Estimates for ideal, clean interfaces

formula & theory & remark & result \\
\hline
C2/m Ni3Sn4(001) on I4/mmm Ba2ZrO4(001) & surrogate r²SCAN+rVV10 & this method failed a lab check: work of separation & ideal work of separation (W$_{sep}$) 0.81 J/m² \\
monoclinic LaNbO$_{4}$ (22-1)/orthorhombic SnS (100) interface & surrogate r²SCAN+rVV10 & - & ideal work of separation (W$_{sep}$) 0.49 J/m² \\
trigonal Sc$_{2}$C (0001)/trigonal Ba$_{3}$MgNb$_{2}$O$_{9}$ (01-11) interface & surrogate r²SCAN+rVV10 & this method failed a lab check: work of separation & ideal work of separation (W$_{sep}$) 2.52 J/m² \\
hexagonal Ta$_{4}$AlC$_{3}$ (0001)/cubic K$_{3}$AuO (100) interface & surrogate r²SCAN+rVV10 & this method failed a lab check: work of separation & ideal work of separation (W$_{sep}$) 1.33 J/m² \\
Pbcn Mo2C(010) on P-31m CaSb2O6(11-20) & surrogate r²SCAN+rVV10 & this method failed a lab check: work of separation & ideal work of separation (W$_{sep}$) 3.98 J/m² \\
cubic LaMg$_{3}$ (110)/cubic VIr$_{3}$ (110) interface & surrogate r²SCAN+rVV10 & - & ideal work of separation (W$_{sep}$) 3.99 J/m² \\
Pm-3m BaSnO3(110) on Pnma SrHfO3(001) & surrogate r²SCAN+rVV10 & - & ideal work of separation (W$_{sep}$) 3.36 J/m² \\
film of In (101) on NaTaO$_{3}$ (001) (orthorhombic perovskite type) & surrogate r²SCAN+rVV10 & this method failed a lab check: a work of adhesion's change between two substrates & separation work 0.55 J/m² \\
I4/mcm Zr2Ni(211) on R-3m KSmS2(0001) & surrogate r²SCAN+rVV10 & this method failed a lab check: work of separation & ideal work of separation (W$_{sep}$) 0.4 J/m² \\
P63/mmc Hf(0001) on Pm-3m TbZn(111) & surrogate r²SCAN+rVV10 & - & ideal work of separation (W$_{sep}$) 2.78 J/m² \\
C2/m Nb6C5(11-1) on Pm-3n Nb3Pt(111) & surrogate r²SCAN+rVV10 & - & ideal work of separation (W$_{sep}$) 4.32 J/m² \\
cubic RbCl (100)/cubic BaSe (100) interface & surrogate r²SCAN+rVV10 & - & ideal work of separation (W$_{sep}$) 0.55 J/m² \\
cubic ThRh$_{3}$ (111)/hexagonal YCu$_{5}$ (0001) interface & surrogate r²SCAN+rVV10 & - & ideal work of separation (W$_{sep}$) 3.76 J/m² \\
Mg(0001) on Ta2B(101) (CuAl2 structure) & surrogate r²SCAN+rVV10 & this method has passed no lab check, and failed one on pairs that react & separation work 2.56 J/m² \\
Fm-3m VH2(111) on R-3c LaAlO3(0001) & surrogate r²SCAN+rVV10 & this method failed a lab check: work of separation & ideal work of separation (W$_{sep}$) 0.81 J/m² \\
orthorhombic MoGe$_{2}$ (001)/cubic ErSb (100) interface & surrogate r²SCAN+rVV10 & - & ideal work of separation (W$_{sep}$) 1.81 J/m² \\